Task: estimate the ML-HSE06+SOC result for the GeSn (12.5% Sn)/AlAsP (50% P) heterojunction grown on Al0.75Ga0.25As(001) (remark: this method failed a lab check).
Answer: hole barrier from the first layer into the second 1.60 eV

Q: What does ML-r2SCAN+rVV10 with HSE06 band edges give for interstitial H in Ca2BrCl3 (R-3m) (in the growth that favours it most) (remark: further charges may be stable)?
A: The formation energy with Fermi level in mid gap is 2.40 eV.

Task: estimate the ML-r2SCAN+rVV10 result for amorphous (SiO2)0.98(Al2O3)0.02 (remark: a learned potential made the glass).
Answer: Young's modulus 69 GPa

Q: What does ML-r2SCAN and r2SCAN+rVV10 give for CuLaSTe (P21/c)?
A: The electronic permittivity is 10.9.

Q: What does ML-r2SCAN give for FeMn2Rh (P4/mmm)?
A: The plasma frequency is 4.17 eV.

Q: What does ML-r2SCAN+rVV10 with HSE06 band edges give for a N_Se center in GaSe2 (P1) (at the chemical potential limit most favorable to the defect) (remark: further charges may be stable)?
A: The formation energy with Fermi level in mid gap is 2.54 eV.

Q: What does ML-r2SCAN give for AlHf2N (R-3m)?
A: The bulk modulus is 160 GPa.

Q: What does ML-HSE06 give for NiO6SnZr (P42nm)?
A: The electronic permittivity is 6.30.

Q: What does ML-r2SCAN give for NbPtSi on β-Ga2O3(001)?
A: The interface energy is 1.17 J/m².

Q: What does ML-r2SCAN with HSE06 band edges give for CrB on ZnTe(110) (remark: this method failed a lab check)?
A: The electron barrier is 0.93 eV.

Task: estimate the ML-r2SCAN+rVV10 result for Cd2F21HgSb3 (P-1).
Answer: bulk modulus 25.1 GPa

Q: What does ML-r2SCAN, quasi-harmonic to first order give for HfO4Sn (I41/amd)?
A: The mean linear thermal expansion at 300 K by r2SCAN is 3.3 10⁻⁶/K.